Properties predicted by machine learning for real and hypothetical materials:

Task: estimate the ML-r²SCAN+rVV10 with HSE06 band edges result for Fm-3m Al(110) on P42/mnm SnO2(110) (remark: this method failed a lab check).
Answer: electron barrier -0.44 eV

Q: What does ML-r²SCAN+rVV10 with HSE06 band edges give for MgB₄(001) covered by Ti₅Se₄(110) (remark: this method failed a lab check)?
A: The electron barrier is 0.87 eV.

Task: estimate the ML-r²SCAN+rVV10 with HSE06 band edges result for RbCaF₃(100) covered by HfIr₃(100) (remark: this method failed a lab check).
Answer: electron barrier 2.07 eV

Task: estimate the ML-r²SCAN+rVV10 with HSE06 band edges result for GeS(100) covered by Er(0001) (remark: this method failed a lab check; 4f levels left out).
Answer: electron barrier 0.54 eV

Task: estimate the ML-r²SCAN+rVV10 with HSE06 band edges result for Zn₂SnO₄(010) [spinel (110)] covered by Ti₃AlN(100) (remark: this method failed a lab check).
Answer: electron barrier -0.04 eV

Q: What does ML-r²SCAN+rVV10 with HSE06 band edges give for Pm-3m TiIr3(111) on P4/nmm AgLaOS(001), fit 3 (remark: this method failed a lab check)?
A: The electron barrier is 1.39 eV.

Q: What does ML-r²SCAN+rVV10 with HSE06 band edges give for SnS(100) covered by WN(0001) (remark: this method failed a lab check)?
A: The electron barrier is 0.31 eV.

Task: estimate the ML-r²SCAN+rVV10 with HSE06 band edges result for Fd-3m LaNi2(110) on F-43m NbFeSb(110) (remark: this method failed a lab check).
Answer: electron barrier 0.61 eV

Task: estimate the ML-r²SCAN+rVV10 with HSE06 band edges result for Ag₂O(100) covered by PdSb₂(110), coincidence cell 3 (remark: this method failed a lab check).
Answer: electron barrier 0.16 eV

Q: What does ML-r²SCAN+rVV10 with HSE06 band edges give for Pm-3m HfIr3(100) on Cc Cu2SiS3(010) (remark: this method failed a lab check)?
A: The electron barrier is 1.38 eV.

Task: estimate the ML-r²SCAN+rVV10 with HSE06 band edges result for MnO(100) covered by LaSn₃(110) (remark: this method failed a lab check).
Answer: electron barrier 0.97 eV

Task: estimate the ML-r²SCAN+rVV10 with HSE06 band edges result for AgInSe₂(110) covered by Na(100), coincidence cell 2 (remark: this method failed a lab check).
Answer: electron barrier -0.44 eV

Task: estimate the ML-r²SCAN+rVV10 with HSE06 band edges result for P42/mnm IrO2(101) on P-3m1 Pr2O2Se(0001) (remark: this method failed a lab check; 4f levels left out).
Answer: electron barrier 2.04 eV

Task: estimate the ML-r²SCAN+rVV10 with HSE06 band edges result for P4/mmm SrNb4O6(001) on Pmc21 InGaN2(010) [wurtzite (10-10)] (remark: this method failed a lab check).
Answer: electron barrier -0.12 eV

Q: What does ML-r²SCAN+rVV10 with HSE06 band edges give for MgAs₄(101) covered by V₂AlC(0001) (remark: this method failed a lab check)?
A: The electron barrier is 0.77 eV.

Task: estimate the ML-r²SCAN+rVV10 with HSE06 band edges result for hexagonal CuAlO₂(101̄0) covered by Cu₆Sn₅(001), coincidence cell 3 (remark: this method failed a lab check).
Answer: electron barrier 1.35 eV

Q: What does ML-r²SCAN+rVV10 with HSE06 band edges give for Fm-3m Au(111) on F-43m InAs(110) (remark: this method failed a lab check)?
A: The electron barrier is -0.29 eV.

Task: estimate the ML-r²SCAN+rVV10 with HSE06 band edges result for MnS(100) covered by NiSi₂(110) (remark: this method failed a lab check).
Answer: electron barrier 1.73 eV

Q: What does ML-r²SCAN+rVV10 with HSE06 band edges give for InAs(100) covered by YSi(111) (remark: this method failed a lab check)?
A: The electron barrier is -0.23 eV.

Task: estimate the ML-r²SCAN+rVV10 with HSE06 band edges result for LaOCl(001) covered by Pd(100) (remark: this method failed a lab check).
Answer: electron barrier 2.15 eV

Task: estimate the ML-r²SCAN+rVV10 with HSE06 band edges result for R32 Ni3Se2(10-11) on R-3m Ba2NF(0001) (remark: this method failed a lab check).
Answer: electron barrier 1.53 eV

Task: estimate the ML-r²SCAN+rVV10 with HSE06 band edges result for TlBr(110) covered by MnGa(001) (remark: this method failed a lab check).
Answer: electron barrier -0.10 eV

Q: What does ML-r²SCAN+rVV10 with HSE06 band edges give for BaWO₄(001) covered by Nb₃B₄(001) (remark: this method failed a lab check)?
A: The electron barrier is 1.22 eV.

Q: What does ML-r²SCAN+rVV10 with HSE06 band edges give for YOCl(001) [P4/nmm] covered by NdCd(100) (remark: this method failed a lab check; 4f levels left out)?
A: The electron barrier is 0.93 eV.

Q: What does ML-r²SCAN+rVV10 with HSE06 band edges give for MgF₂(100) covered by Hf₃Ge₂(100) (remark: this method failed a lab check)?
A: The electron barrier is 1.88 eV.

Q: What does ML-r²SCAN+rVV10 with HSE06 band edges give for Ca₃WO₆(010) covered by Co₂AlSi₂(011̄1) (remark: this method failed a lab check)?
A: The electron barrier is 0.46 eV.

Task: estimate the ML-r²SCAN+rVV10 with HSE06 band edges result for P-6m2 WN(10-12) on F-43m SiC(100) (remark: this method failed a lab check).
Answer: electron barrier 0.52 eV

Q: What does ML-r²SCAN+rVV10 with HSE06 band edges give for KAlF₄(001) covered by PdCu₃(110) (remark: this method failed a lab check)?
A: The electron barrier is 4.48 eV.

Q: What does ML-r²SCAN+rVV10 with HSE06 band edges give for As₂Te₃(100) covered by Cu₂GeTe₃(010) (remark: this method failed a lab check)?
A: The electron barrier is 0.21 eV.

Task: estimate the ML-r²SCAN+rVV10 with HSE06 band edges result for Ga₂AsP(100) [zincblende (110)] covered by hexagonal C(0001) (remark: this method failed a lab check).
Answer: electron barrier 0.99 eV

Q: What does ML-r²SCAN+rVV10 with HSE06 band edges give for I4/mmm In(001) on R-3m LaCuO2(01-12) (remark: this method failed a lab check)?
A: The electron barrier is 1.36 eV.

Task: estimate the ML-r²SCAN+rVV10 with HSE06 band edges result for Na₂Se(110) covered by Ru(101̄1), coincidence cell 3 (remark: this method failed a lab check).
Answer: electron barrier 0.19 eV